ML-DFT (r2SCAN) gives cubic MgAl (Pm-3m, no. 221) a predicted band gap of 0.00 eV.
an ML model of a dielectric-dependent hybrid + spin-orbit coupling predicts that BaHf0.75Ge0.25O3/Ba0.5Pb0.5HfO3 on GdScO3(001) (remark: this method failed a lab check) has a valence band offset E_v(first layer) − E_v(second layer) of -0.86 eV.
ML-r²SCAN+rVV10 gives a-Si0.81B0.16Ca0.03O1.13N0.51 (remark: a learned potential made the glass) a modulus of elasticity of 101 GPa.
ML-HSE06 + spin-orbit coupling predicts that the interface of Ge with Ge0.125Si0.875, (110) orientation, at the in-plane lattice constant of Ge (remark: this method failed a lab check) has a conduction band offset E_c(second layer) − E_c(first layer) of -0.39 eV.
ML-r²SCAN with HSE06's shift gives a-SiO2-Y2O3-La2O3-Al2O3 (13.3 mol% Y2O3, 10.8 mol% La2O3 and 2.5 mol% Al2O3, balance SiO2) (remark: a learned potential made the glass; this method failed a lab check) a predicted E_Tauc of 6.48 eV.
ML-DFT (r2SCAN) predicts that tetragonal LaRu2Sb2 (P4/nmm, no. 129) has a compression modulus of 130 GPa.
ML-r²SCAN+rVV10 gives monoclinic C12H10Se2O5Pb (Cc, no. 9) an electron effective mass of 3.4 m_0.
ML-r²SCAN+rVV10 gives VN (100) [Fm-3m] on a GdTaO4 (001) [P2/c] substrate (remark: this method failed a lab check) a W_sep of 1.42 J/m^2.